# A fitted model's guesses for known or invented materials

formula	space group	case	functional	remark	result
Th$_{8}$Mg$_{12}$Ag$_{9}$Rh$_{5}$Au$_{6}$	R3m	-	ML-r2SCAN+rVV10	-	estimated band gap 0.00 eV
BaTiSi2O7	C2	Ti vacancy, in the growth that favours it most	ML-r2SCAN with HSE06 band edges	further charges may be stable	formation energy with Fermi level in mid gap 5.97 eV
La$_{2}$MgGeO$_{6}$	R$\bar{3}$	Hf on the La site (HfLa)	ML-HSE06	further charges may be stable	transition level above valence band (0/-1) 5.43 eV
junction between LaSc$_{x}$In$_{1-x}$O$_{3}$ (x = 0.25) and SrHf$_{x}$Sn$_{1-x}$O$_{3}$ (x = 0.75) grown on BaHf$_{0.75}$Sn$_{0.25}$O$_{3}$(001)	-	-	an ML model of a dielectric-dependent hybrid + SOC	this method failed a lab check	electron barrier from the first layer into the second 0.51 eV
1L-HfS$_{2}$ supported on As(01$\bar{1}$2)	-	-	ML-r2SCAN+rVV10 with HSE06 band edges	this method failed a lab check	electron barrier 0.25 eV
RbSmTe$_{2}$	R$\bar{3}$m	-	ML-r2SCAN+rVV10	-	bulk modulus 30.6 GPa
F-43m LiZnP(110) on P21/c As2Se3(010)	-	-	ML-r2SCAN+rVV10	this method failed a lab check	work of separation 0.45 J/m²
MoNiRh(011) surface	Imm2	-	ML-r²SCAN	-	surface energy 2.79 J/m2
ZrIn31Sb32	P-43m	(100) surface	ML-r²SCAN	-	surface energy 0.56 J/m2
cubic MgAl$_{2}$O$_{4}$(111)/tetragonal ScVO$_{4}$(101) heterostructure	-	-	ML-r2SCAN+rVV10 with HSE06 band edges	-	valence offset (film less substrate) 0.70 eV
Mo$_{3}$Si on an O-terminated diamond(001) substrate	-	-	ML-r2SCAN with HSE06 band edges	this method failed a lab check	electron barrier 3.16 eV
P42/mnm SnO2(110) on P-43m Cu3VSe4(100)	-	-	ML-r2SCAN+rVV10 with HSE06 band edges	-	valence offset (film less substrate) -2.65 eV
Ti$_{5}$NiSb$_{2}$	C2	-	ML-r²SCAN	-	shear modulus 62 GPa
1L-MoTe$_{2}$ supported on AuAl$_{2}$(111)	-	-	ML-r2SCAN+rVV10	-	unrelaxed work of separation 0.63 J/m²
yttrium oxysulfide	P$\bar{3}$m1	-	ML-r²SCAN	-	electronic permittivity 4.65
monolayer WSe2 on TaS2	-	-	ML-r2SCAN+rVV10	-	unrelaxed work of separation 0.35 J/m²